# Approximate values from a learned model for materials that may not exist

ML-r2SCAN+rVV10 run on VN(001) (rock salt structure) covered by Sb(0001) (remark: this method failed a lab check) finished: Young's contact angle = 15 deg
ML-r2SCAN+rVV10 run on YVO4(100) (zircon structure) covered by Na(110) (remark: this method failed a lab check) finished: Young's contact angle = 7 deg
ML-r2SCAN+rVV10 run on Os(0001) on BiOCl(001) (matlockite structure) (remark: this method failed a lab check) finished: Young's contact angle = 149 deg
ML-r2SCAN+rVV10 run on AgMg(110) on LaB6(111) (calcium hexaboride structure) (remark: this method failed a lab check) finished: Young's contact angle = 73 deg
ML-r2SCAN+rVV10 run on ZnO(11−20) (wurtzite structure) covered by Ir(111) (remark: this method failed a lab check) finished: Young's contact angle = 117 deg
ML-r2SCAN+rVV10 run on KBr(110) (rock salt structure) covered by Al(111) (remark: this method failed a lab check) finished: Young's contact angle = 135 deg
ML-r2SCAN+rVV10 run on Ti-terminated Ti5Si3(10−11) (Mn5Si3 structure) covered by Fe(110) (remark: this method failed a lab check) finished: Young's contact angle = 69 deg
ML-r2SCAN+rVV10 run on V(110) on Li2O(111) (antifluorite structure) (remark: this method failed a lab check) finished: Young's contact angle = 138 deg
ML-r2SCAN+rVV10 run on Ti-terminated Ti2AlN(0001) (211 MAX structure) covered by Pt(111) (remark: this method failed a lab check) finished: Young's contact angle = 0 deg
ML-r2SCAN+rVV10 run on SnO(001) (litharge structure) covered by TiAl(101) (remark: this method failed a lab check) finished: Young's contact angle = 114 deg
ML-r2SCAN+rVV10 run on Ti-terminated TiB2(0001) (aluminium diboride structure) covered by CoAl(110) (remark: this method failed a lab check) finished: Young's contact angle = 33 deg
ML-r2SCAN+rVV10 run on TiO2-terminated SrTiO3(001) (cubic perovskite structure) covered by Zn(0001) (remark: this method failed a lab check) finished: Young's contact angle = 78 deg